| Compound | Functional | Remark | Young's modulus of elasticity [GPa] |
|---|---|---|---|
| amorphous Al71Si29 oxynitride with 42% N | ML-r²SCAN+rVV10 | a learned potential made the glass | 184 |
| a-(SiO2)0.546(ZrO2)0.361(Ta2O5)0.093 | ML-r²SCAN+rVV10 | a learned potential made the glass | 78 |